Estimates, from a fitted model

ML-estimated enthalpy of formation ΔH_f [eV per atom]
LaOs5P12: -0.63
GeNi₂: -0.31
Br₅HSr₂: -2.02
K₂Sb₆Se₇Te₃: -0.42
F₁₂FeKLu₂Rb₂: -3.54
O₇Re₂Sc₂: -2.62
Ag₂O₄Zn: -0.50
silver(I) tellurate: -0.75